At the ML-r2SCAN+rVV10 level, a-Ti0.81N0.06O0.13 (density 2.342 g/cm³) (remark: a learned potential made the glass) shows a Young's modulus of 134 GPa.
According to ML-r2SCAN+rVV10, a-Ta0.65Y0.18Si0.17O2.23 (remark: a learned potential made the glass) has a Young's modulus of 88 GPa.
According to ML-r2SCAN+rVV10, a-Sn0.52Te0.35Mg0.13O1.87 (remark: a learned potential made the glass) has a Young's modulus of 87 GPa.
According to ML-r2SCAN+rVV10, a-In0.48Si0.34Sn0.18O1.76 (remark: a learned potential made the glass) has a Young's modulus of 94 GPa.
According to ML-r²SCAN, amorphous Co0.57Fe0.34Zr0.09 alloy (remark: a learned potential made the glass; the modulus is about 15% above a fully relaxed glass's) has a Young's modulus of 148 GPa.
According to ML-r2SCAN+rVV10, a-Si0.76Mg0.18P0.06O1.85 (remark: a learned potential made the glass) has a Young's modulus of 70 GPa.
At the ML-r2SCAN+rVV10 level, a-Si0.78Lu0.16P0.06O1.95 (remark: a learned potential made the glass) shows a Young's modulus of 67 GPa.
According to ML-r2SCAN+rVV10, amorphous silicon barium oxynitride (Ba/(Si+Ba) = 0.47, N/(N+O) = 0.27) (remark: a learned potential made the glass) has a Young's modulus of 64 GPa.
At the ML-r2SCAN+rVV10 level, amorphous Ag2Se83Ta15 (remark: a learned potential made the glass) shows a Young's modulus of 18.9 GPa.
At the ML-r2SCAN+rVV10 level, amorphous Ti44B34N15H7 at 2.191 g/cm³ (remark: a learned potential made the glass) shows a Young's modulus of 229 GPa.
At the ML-r2SCAN+rVV10 level, a-Zn0.59Ga0.32Ge0.09O1.25 (remark: a learned potential made the glass) shows a Young's modulus of 92 GPa.
According to ML-r2SCAN+rVV10, amorphous Ta80W20 oxide (remark: a learned potential made the glass) has a Young's modulus of 75 GPa.
According to ML-r2SCAN+rVV10, amorphous In45Si35Hf13Zn7 oxide (remark: a learned potential made the glass) has a Young's modulus of 95 GPa.
According to ML-r2SCAN+rVV10, amorphous Sn60Ga33Ge7 oxide (remark: a learned potential made the glass) has a Young's modulus of 127 GPa.
At the ML-r2SCAN+rVV10 level, a-Si0.22Te0.42Se0.25S0.11 (remark: a learned potential made the glass) shows a Young's modulus of 14.3 GPa.
At the ML-r2SCAN+rVV10 level, a-Ge0.19Te0.32Se0.49 (remark: a learned potential made the glass) shows a Young's modulus of 15.8 GPa.
At the ML-r2SCAN+rVV10 level, a-Sr0.46Al0.44Ge0.1O1.32 (remark: a learned potential made the glass) shows a Young's modulus of 74 GPa.
At the ML-r2SCAN+rVV10 level, amorphous Ti78Bi22 oxide (remark: a learned potential made the glass) shows a Young's modulus of 102 GPa.
At the ML-r2SCAN+rVV10 level, a-Ge0.33Se0.53S0.14 (remark: a learned potential made the glass) shows a Young's modulus of 15.8 GPa.
According to ML-r2SCAN+rVV10, amorphous silicon yttrium aluminum oxynitride (Y/(Si+Y+Al) = 0.33, Al/(Si+Y+Al) = 0.23, N/(N+O) = 0.42) (remark: a learned potential made the glass) has a Young's modulus of 137 GPa.
According to ML-r2SCAN+rVV10, amorphous boron yttrium oxynitride (Y/(B+Y) = 0.43, N/(N+O) = 0.47) (remark: a learned potential made the glass) has a Young's modulus of 97 GPa.
At the ML-r2SCAN+rVV10 level, amorphous Ta79Hf16Co5 oxide (remark: a learned potential made the glass) shows a Young's modulus of 98 GPa.
At the ML-r2SCAN+rVV10 level, a-Zn0.63Mg0.16Ga0.15Al0.06O1.1 (remark: a learned potential made the glass) shows a Young's modulus of 97 GPa.
At the ML-r2SCAN+rVV10 level, a-Ta0.35Sb0.1Se0.55 (remark: a learned potential made the glass) shows a Young's modulus of 49.5 GPa.